# Surrogate-model predictions for possibly hypothetical materials

| formula | space group | theory | remark | highest zone-center phonon [cm⁻¹] |
|---|---|---|---|---|
| CsAgThSe3 | No. 63 | ML-r2SCAN+rVV10 | without LO-TO splitting | 196 |
| PdInHgF6 | No. 12 | ML-r2SCAN+U | without LO-TO splitting | 515 |
| BaErCuCoO5 | No. 99 | ML-r2SCAN+U | without LO-TO splitting | 644 |
| PaTaSb12As12O41 | No. 147 | ML-r2SCAN | without LO-TO splitting | 854 |
| Ba2Co(GaO3)2 | Pmmn | ML-PBEsol+U | without LO-TO splitting | 718 |
| TiCl2S | No. 139 | ML-r2SCAN+rVV10 | without LO-TO splitting | 416 |
| BaPa2N4 | No. 227 | ML-r2SCAN | without LO-TO splitting | 669 |
| SrGa2As2O7 | No. 155 | ML-HSE06 | without LO-TO splitting | 956 |
| SrHo2Te4 | No. 62 | ML-r2SCAN | without LO-TO splitting | 168 |
| Fe5N3 | No. 140 | ML-r2SCAN | without LO-TO splitting | 700 |
| C10H8O8Zn | C2/c | ML-r2SCAN+rVV10 | without LO-TO splitting | 3488 |
| YCu4Pd29Se28 | Imm2 | ML-r2SCAN | without LO-TO splitting | 269 |
| Bi2RuO5 | No. 15 | ML-r2SCAN+rVV10 | without LO-TO splitting | 691 |
| Li2Zn3Te4 | No. 215 | ML-r2SCAN+rVV10 | without LO-TO splitting | 337 |
| K3TaPo3Se | No. 160 | ML-r2SCAN+rVV10 | without LO-TO splitting | 268 |
| Zn9Si5 | P63/m | ML-r2SCAN | without LO-TO splitting | 340 |
| Sc3FeZn2 | P4/mmm | ML-r2SCAN | without LO-TO splitting | 252 |
| Rb2Cu3ZrF12 | No. 166 | ML-r2SCAN | without LO-TO splitting | 592 |
| CuNi3Se8 | No. 12 | ML-r2SCAN | without LO-TO splitting | 258 |
| CuVO3 | No. 140 | ML-r2SCAN+U | without LO-TO splitting | 812 |
| CaYGa4Ni2 | No. 174 | ML-r2SCAN | without LO-TO splitting | 248 |
| WMo2N6 | No. 194 | ML-r2SCAN | without LO-TO splitting | 1055 |
| Fe2P3O10Cl | No. 31 | ML-HSE06 | without LO-TO splitting | 1300 |
| C4H5FS2 | No. 14 | ML-r2SCAN+rVV10 | without LO-TO splitting | 3075 |
| InLuGaAlO6 | P-1 | ML-HSE06 | without LO-TO splitting | 748 |
| caesium tetrachlorocadmate | No. 139 | ML-r2SCAN+rVV10 | without LO-TO splitting | 250 |
| BaSrTe2 | No. 166 | ML-r2SCAN | without LO-TO splitting | 137 |
| SrMn2ZnC4O12 | No. 7 | ML-r2SCAN+U | without LO-TO splitting | 1484 |
| TlCrO3 | Pnma | ML-r2SCAN | without LO-TO splitting | 638 |
| Y3CoAlS7 | P63 | ML-r2SCAN | without LO-TO splitting | 479 |
| C4H7CaO2 | P21/c | ML-r2SCAN+rVV10 | without LO-TO splitting | 3237 |
| Ra3Gd2MoO9 | No. 164 | ML-r2SCAN+U | without LO-TO splitting | 777 |